According to ML-HSE06+SOC, the interface of GaSb with Hg0.5625Zn0.25Mg0.1875S on InP(110) (remark: this method failed a lab check) has an electron barrier from the first layer into the second of -0.87 eV.
According to ML-r2SCAN+rVV10, Cs4Rb3NaH8 in #166 has an energy of formation of -0.26 eV per atom.
At the ML-r2SCAN+rVV10 level, SrHfO3 (101) covered by CaHI (001), lattice match 2 (remark: this method failed a lab check) shows a work of separation of 0.35 J/m².
At the ML-HSE06+SOC level, In0.75Ga0.25As0.75Sb0.25/In0.25Ga0.75As on InAs(001) (remark: this method failed a lab check) shows a hole barrier from the first layer into the second of -0.02 eV.
According to ML-r2SCAN+rVV10, Th4Si3N2(20-3) in #12 has a work function of 3.44 eV.
At the ML-r2SCAN+rVV10 with HSE06 band edges level, the Sb (0001)/α-In2Se3 monolayer (tetrahedral In down) junction (remark: this method failed a lab check) shows an electron barrier of 0.42 eV.
At the ML-HSE level, monoclinic TmNiO3(101) (from the bulk band edges) (remark: 4f levels left out) shows an ionization potential of 6.30 eV.
At the ML-r2SCAN+rVV10 level, the As (0001)/BiOI monolayer junction shows a unrelaxed work of separation of 0.23 J/m².
At the ML-r²SCAN level, BaAl5 in #63 shows a resistivity at 300 K of 28.0 μΩ cm.
At the ML-r2SCAN+rVV10 level, Mg3Sc14O24 in #8 shows a bulk modulus of 169 GPa.
According to ML-r²SCAN, the interface between V2Ga5 and InAs (001) has an interface energy of 1.02 J/m².
According to ML-r2SCAN+rVV10, K2Ti(AlO3)2 in #166 has a hole mass of 1.64 m_e.